Surrogate-model predictions

With ML-predicted r2SCAN+rVV10, we obtain for Re(10-10) grown on In(110) a separation work of 2.8 J m⁻².

With ML-predicted r2SCAN+rVV10, we obtain for Cd(0001) on ZnGa2O4(001) (spinel structure) (remark: this method failed a lab check: a work of adhesion's change between two substrates) an ideal work of separation (W<sub>sep</sub>) of 0.86 J m⁻².